1. SrSnO₃/LaAlₓSc₁₋ₓO₃ (x = 0.25) heterojunction, strained to Ba₀.₅Pb₀.₅Zr₀.₅Ti₀.₅O₃ (001): an ML model of a dielectric-dependent hybrid with spin–orbit coupling (remark: this method failed a lab check) conduction band step from SrSnO₃ to LaAl₀.₂₅Sc₀.₇₅O₃ 2.65 eV
2. β-AlGaO₃/β-(InₓGa₁₋ₓ)₂O₃ (x = 0.125) heterojunction, strained to β-Al₁.₂₅In₀.₂₅Ga₀.₅O₃ (001): an ML model of a dielectric-dependent hybrid with spin–orbit coupling (remark: this method failed a lab check) conduction band step from β-AlGaO₃ to β-In₀.₂₅Ga₁.₇₅O₃ -1.14 eV
3. CaSnO₃/LaGaₓSc₁₋ₓO₃ (x = 0.75) heterojunction, strained to PbHf₀.₇₅Ti₀.₂₅O₃ (001): an ML model of a dielectric-dependent hybrid with spin–orbit coupling (remark: this method failed a lab check) conduction band step from CaSnO₃ to LaGa₀.₇₅Sc₀.₂₅O₃ 2.31 eV
4. LaGa0.75Sc0.25O3/BiAl0.25Sc0.75O3 on NaNbO3(001): an ML model of a dielectric-dependent hybrid with spin–orbit coupling (remark: this method failed a lab check) conduction band step from LaGa₀.₇₅Sc₀.₂₅O₃ to BiAl₀.₂₅Sc₀.₇₅O₃ -2.09 eV
5. β-(AlₓGa₁₋ₓ)₂O₃ (x = 0.625)/β-Al₁.₂₅In₀.₂₅Ga₀.₅O₃ heterojunction, strained to β-Al₀.₇₅Ga₁.₂₅O₃ (2̄01): an ML model of a dielectric-dependent hybrid with spin–orbit coupling (remark: this method failed a lab check) conduction band step from β-Al₁.₂₅Ga₀.₇₅O₃ to β-Al₁.₂₅In₀.₂₅Ga₀.₅O₃ -0.31 eV
6. β-AlIn0.5Ga0.5O3/β-Al1.5In0.5O3 on β-Ga2O3(001): an ML model of a dielectric-dependent hybrid with spin–orbit coupling (remark: this method failed a lab check) conduction band step from β-AlIn₀.₅Ga₀.₅O₃ to β-Al₁.₅In₀.₅O₃ 0.69 eV
7. NaSbO₃/LaGaₓSc₁₋ₓO₃ (x = 0.5) heterojunction, strained to SrTiO₃ (001): an ML model of a dielectric-dependent hybrid with spin–orbit coupling (remark: this method failed a lab check) conduction band step from NaSbO₃ to LaGa₀.₅Sc₀.₅O₃ 3.95 eV
8. β-Al₁.₂₅In₀.₅Ga₀.₂₅O₃/β-(AlₓGa₁₋ₓ)₂O₃ (x = 0.25) heterojunction, strained to β-Al₁.₅Ga₀.₅O₃ (010): an ML model of a dielectric-dependent hybrid with spin–orbit coupling (remark: this method failed a lab check) conduction band step from β-Al₁.₂₅In₀.₅Ga₀.₂₅O₃ to β-Al₀.₅Ga₁.₅O₃ 0.23 eV
9. β-Al0.75Ga1.25O3/β-Al0.5In0.25Ga1.25O3 on β-Al1.25In0.5Ga0.25O3(−201): an ML model of a dielectric-dependent hybrid with spin–orbit coupling (remark: this method failed a lab check) conduction band step from β-Al₀.₇₅Ga₁.₂₅O₃ to β-Al₀.₅In₀.₂₅Ga₁.₂₅O₃ -0.26 eV
10. β-(AlₓGa₁₋ₓ)₂O₃ (x = 0.375)/β-AlGaO₃ heterojunction, strained to β-Al₀.₂₅Ga₁.₇₅O₃ (010): an ML model of a dielectric-dependent hybrid with spin–orbit coupling (remark: this method failed a lab check) conduction band step from β-Al₀.₇₅Ga₁.₂₅O₃ to β-AlGaO₃ 0.31 eV
11. LaAlO₃/SrSnₓTi₁₋ₓO₃ (x = 0.5) heterojunction, strained to SrTiO₃ (001): an ML model of a dielectric-dependent hybrid with spin–orbit coupling (remark: this method failed a lab check) conduction band step from LaAlO₃ to SrSn₀.₅Ti₀.₅O₃ -0.34 eV
12. β-AlGaO₃/β-(InₓGa₁₋ₓ)₂O₃ (x = 0.125) heterojunction, strained to β-Al₀.₅In₀.₂₅Ga₁.₂₅O₃ (2̄01): an ML model of a dielectric-dependent hybrid with spin–orbit coupling (remark: this method failed a lab check) conduction band step from β-AlGaO₃ to β-In₀.₂₅Ga₁.₇₅O₃ -0.83 eV